Approximate values: calculated results with some random noise added.

Within approximate r²SCAN (VASP, on a learned potential's structure, mesh ang: 45), the segregation energy per defect for the Si-doped W Σ3(112) grain boundary (tight substitutional site, 2-fold cell) comes to -0.01 eV.
Within the approximate DFT (r2SCAN) approximation, the metastable transition level above valence band (-3/-4) for the Ge_Y–Ge_Y pair in cubic Y2O3 (Ia-3) (remark: some electrons of Ge_Y–Ge_Y(-4) may be the host's own; the host may rearrange around Ge_Y–Ge_Y(-4)) takes the value about 4.62 eV.
Approximate hybrid DFT (HSE06) migration barrier (along [0 0 1]) for Pd_i diffusion in GeO2 (P4_2/mnm, rutile, 2+ charge state): 0.8 eV.
Checked the approximate DFT (r2SCAN) partition energy (inside AlN less inside GaN) for AlN on (0001) GaN with Te substitution for N at the interface (2.85×10¹⁴ atoms/cm²) and got 1.38 eV.
Note that the approximate hybrid DFT (HSE06) binding energy (positive if they attract) (between neutral defects) for Y on Hf's site next to interstitial H in HfZrO4 (Pc, an ordered alloy) is about 5.19 eV.
If approximate hybrid DFT (HSE06) is used for the Vac_Si–H_i pair in 4H-SiC (remark: v_Si–H_i can rearrange into a lower defect), the resulting transition level below conduction band (0/-1) is 1.64 eV.
In the approximate DFT (r2SCAN) description of Au-vacancy-assisted migration of Au-site Ge in Au, the vacancy formation energy is 0.4 eV.
For reference, the approximate hybrid DFT (HSE06) transition level above valence band (+1/0) for the As_Si–Vac_Si pair in 4H-SiC (remark: As_Si–v_Si(+1) can rearrange into a lower defect; As_Si–v_Si(0) can rearrange into a lower defect; As_Si–v_Si can rearrange into a lower defect) is 0.63 eV.
The approximate PBE0 functional places the binding energy (positive if they attract) (N_O(0) + v_O(+2) → N_O–v_O(+2)) for the N_O–Vac_O pair in cubic Y2O3 (Ia-3) at -0.3 eV.
Within approximate HSE06 + spin-orbit coupling, the electron barrier from the first layer into the second for Hg0.5625Cd0.3125Mg0.125Te/CdTe on CdTe(001) comes to about 0.54 eV.
Within approximate hybrid DFT (HSE06), the metastable transition level below conduction band (0/-1) for the Vac_Y–H_i pair in cubic Y2O3 (Ia-3) comes to 3.90 eV.
Checked the approximate HSE06 + spin-orbit coupling electron barrier from the first layer into the second for Al0.8125In0.1875As/In0.25Al0.75As0.3125P0.6875 grown on GaAs(001) and got -0.21 eV.
Turning to F on O's site next to Zn on Al's site in α-Al2O3 (R-3c), the approximate PBE0 binding energy (positive if they attract) (F_O(+1) + Zn_Al(-1) → F_O–Zn_Al(0)) amounts to about 0.5 eV.
